Surrogate-model predictions

Task: estimate the ML-predicted r2SCAN+rVV10 result for cuprous oxide (111) covered by nickel antimonide (0001) (remark: this method failed a lab check: work of separation).
Answer: work of separation (WoS) 2.23 J/m²

Q: What does ML-predicted r2SCAN+rVV10 give for IrGe(001) covered by YGe3(001)?
A: The work of separation (WoS) is 2.19 J/m².

Q: What does ML-predicted r2SCAN+rVV10 give for niobium-tin(110) covered by Nb4AlC3(0001)?
A: The work of separation (WoS) is 4.28 J/m².

Q: What does ML-predicted r2SCAN+rVV10 give for Cmc21 Si2N2O(110) on P63mc BeO(0001)A?
A: The work of separation (WoS) is 2.42 J/m².

Q: What does ML-predicted r2SCAN+rVV10 give for thulium(0001) covered by beryllium(0001)?
A: The work of separation (WoS) is 3.2 J/m².

Task: estimate the ML-predicted r2SCAN+rVV10 result for copper indium sulfide (110) covered by strontium orthotitanate (001).
Answer: work of separation (WoS) 0.9 J/m²

Task: estimate the ML-predicted r2SCAN+rVV10 result for P4/mbm Hf3Si2(110) on C2/m Pt3Si(11-1).
Answer: work of separation (WoS) 5.23 J/m²

Q: What does ML-predicted r2SCAN+rVV10 give for magnesium chloride (0001) covered by PrMg(111) (remark: this method failed a lab check: work of separation)?
A: The work of separation (WoS) is 0.23 J/m².